These calculated values have been blurred a little, so none is exact

HfO2, interstitial Ni, q = +2, polar orthorhombic, unpaired electrons: 2
functional: approximate HSE06
migration energy (along [0 0 1]): 2.45 eV

beta-Ga2O3, N at a site normally held by O next to Ge substituting for Ga
functional: approximate HSE06
remark: the host may rearrange around Ge_Ga–N_O(+3)
ε(+3/+2) measured down from the conduction band edge: 3.53 eV

wurtzite GaN (space group P63mc), tin in place of one gallium atom beside lithium substituting for gallium
functional: approximate HSE06
complex binding energy for total charge -1: 1 eV

4H-SiC (space group P63mc), P_C-S_C complex
functional: approximate HSE06
remark: at or just beyond a band edge in HSE06
transition level above valence band (0/-1): 3.16 eV